Neural-network predictions for known or invented materials (not simulated directly)

| Formula | Functional | Remark | Valence band offset Ev(first layer) − Ev(second layer) [eV] |
|---|---|---|---|
| interface of β-Al₁.₂₅In₀.₂₅Ga₀.₅O₃ with β-Al₁.₅Ga₀.₅O₃, pseudomorphic on β-Al₀.₅Ga₁.₅O₃(2̄01) | an ML model of a dielectric-dependent hybrid + spin-orbit coupling | this method failed a lab check | 0.33 |
| interface of K₀.₅Na₀.₅TaO₃ with Ba₀.₅Ca₀.₅HfO₃, pseudomorphic on Ba₀.₅Ca₀.₅TiO₃(001) | an ML model of a dielectric-dependent hybrid + spin-orbit coupling | this method failed a lab check | 0.09 |
| interface of β-Al₀.₂₅In₀.₅Ga₁.₂₅O₃ with β-Al₁.₅Ga₀.₅O₃, pseudomorphic on β-Al₁.₅In₀.₅O₃(010) | an ML model of a dielectric-dependent hybrid + spin-orbit coupling | this method failed a lab check | 0.32 |
| interface of β-AlIn₀.₂₅Ga₀.₇₅O₃ with β-In₀.₂₅Ga₁.₇₅O₃, pseudomorphic on β-Al₀.₅In₀.₅GaO₃(010) | an ML model of a dielectric-dependent hybrid + spin-orbit coupling | this method failed a lab check | -0.05 |
| interface of LaInO₃ with K₀.₅Na₀.₅NbO₃, pseudomorphic on SrTiO₃(001) | an ML model of a dielectric-dependent hybrid + spin-orbit coupling | this method failed a lab check | 0.27 |
| interface of β-AlGaO₃ with β-Al₁.₅Ga₀.₅O₃, pseudomorphic on β-In₀.₅Ga₁.₅O₃(2̄01) | an ML model of a dielectric-dependent hybrid + spin-orbit coupling | this method failed a lab check | 0.19 |
| β-Al0.75Ga1.25O3/β-AlIn0.5Ga0.5O3 on β-Ga2O3(−201) | an ML model of a dielectric-dependent hybrid + spin-orbit coupling | this method failed a lab check | -0.35 |
| interface of La₀.₅Bi₀.₅LuO₃ with Sr₀.₅Pb₀.₅HfO₃, pseudomorphic on PbZrO₃(001) | an ML model of a dielectric-dependent hybrid + spin-orbit coupling | this method failed a lab check | 0.09 |
| interface of β-AlIn₀.₂₅Ga₀.₇₅O₃ with β-AlIn₀.₅Ga₀.₅O₃, pseudomorphic on β-Ga₂O₃(2̄01) | an ML model of a dielectric-dependent hybrid + spin-orbit coupling | this method failed a lab check | -0.30 |
| interface of K₀.₅Ag₀.₅NbO₃ with PbTiO₃, pseudomorphic on KNbO₃(001) | an ML model of a dielectric-dependent hybrid + spin-orbit coupling | this method failed a lab check | -0.72 |
| interface of RbTaO₃ with PbTi₀.₂₅Ge₀.₇₅O₃, pseudomorphic on GdScO₃(001) | an ML model of a dielectric-dependent hybrid + spin-orbit coupling | this method failed a lab check | -1.03 |
| interface of Ba₀.₅Pb₀.₅Zr₀.₅Sn₀.₅O₃ with Ba₀.₅Pb₀.₅Hf₀.₂₅Ti₀.₇₅O₃, pseudomorphic on BaZrO₃(001) | an ML model of a dielectric-dependent hybrid + spin-orbit coupling | this method failed a lab check | -0.35 |
| Ba0.5Pb0.5TiO3/LaGa0.5Sc0.5O3 on Ba0.5Ca0.5TiO3(001) | an ML model of a dielectric-dependent hybrid + spin-orbit coupling | this method failed a lab check | 1.03 |
| interface of KSbO₃ with NaTaO₃, pseudomorphic on Ca₀.₅Pb₀.₅Sn₀.₅Ti₀.₅O₃(001) | an ML model of a dielectric-dependent hybrid + spin-orbit coupling | this method failed a lab check | -0.16 |
| interface of β-AlIn₀.₂₅Ga₀.₇₅O₃ with β-In₀.₂₅Ga₁.₇₅O₃, pseudomorphic on β-In₀.₂₅Ga₁.₇₅O₃(001) | an ML model of a dielectric-dependent hybrid + spin-orbit coupling | this method failed a lab check | -0.11 |
| interface of β-Al₀.₇₅Ga₁.₂₅O₃ with β-Al₁.₅In₀.₅O₃, pseudomorphic on β-Al₀.₂₅In₀.₅Ga₁.₂₅O₃(2̄01) | an ML model of a dielectric-dependent hybrid + spin-orbit coupling | this method failed a lab check | 0.13 |
| interface of β-Al₁.₅In₀.₂₅Ga₀.₂₅O₃ with β-Al₀.₇₅Ga₁.₂₅O₃, pseudomorphic on β-Al₁.₅Ga₀.₅O₃(2̄01) | an ML model of a dielectric-dependent hybrid + spin-orbit coupling | this method failed a lab check | 0.03 |
| interface of KNbO₃ with BiSc₀.₅Lu₀.₅O₃, pseudomorphic on KTaO₃(001) | an ML model of a dielectric-dependent hybrid + spin-orbit coupling | this method failed a lab check | -0.85 |
| interface of β-Al₁.₅In₀.₂₅Ga₀.₂₅O₃ with β-Al₁.₂₅In₀.₅Ga₀.₂₅O₃, pseudomorphic on β-Ga₂O₃(001) | an ML model of a dielectric-dependent hybrid + spin-orbit coupling | this method failed a lab check | -0.19 |
| interface of β-Al₀.₅Ga₁.₅O₃ with β-Al₀.₅In₀.₅GaO₃, pseudomorphic on β-Ga₂O₃(2̄01) | an ML model of a dielectric-dependent hybrid + spin-orbit coupling | this method failed a lab check | -0.42 |
| AgNbO3/KNbO3 on K0.5Ag0.5NbO3(001) | an ML model of a dielectric-dependent hybrid + spin-orbit coupling | this method failed a lab check | 0.67 |
| interface of β-Al₀.₇₅In₀.₂₅GaO₃ with β-Al₁.₅In₀.₅O₃, pseudomorphic on β-Al₁.₅Ga₀.₅O₃(2̄01) | an ML model of a dielectric-dependent hybrid + spin-orbit coupling | this method failed a lab check | 0.08 |
| interface of BiSc₀.₇₅In₀.₂₅O₃ with LaYO₃, pseudomorphic on BaSnO₃(001) | an ML model of a dielectric-dependent hybrid + spin-orbit coupling | this method failed a lab check | 0.73 |
| YScO3/PbTi0.25Ge0.75O3 on PrScO3(001) | an ML model of a dielectric-dependent hybrid + spin-orbit coupling | this method failed a lab check | -0.95 |